Task: estimate the ML-r2SCAN + SOC result for Ca₃ZnON₂ (P4/mmm).
Answer: r2SCAN Eg w/ SOC 0.88 eV

Task: estimate the ML-r2SCAN+rVV10 shifted to the HSE06 gap result for InPoBr₄ (C2/c).
Answer: optical constant n at 589 nm 2.52

Q: What does ML-r2SCAN+U give for bismuth cobalt vanadium oxide (BiCoVO₅) (P1̄)?
A: The longitudinal acoustic velocity is 4.17 km/s.

Task: estimate the ML-r²SCAN result for intermetallic Mg₂RhFe₈ (P4/mmm).
Answer: single-crystal elastic constant C33 170 GPa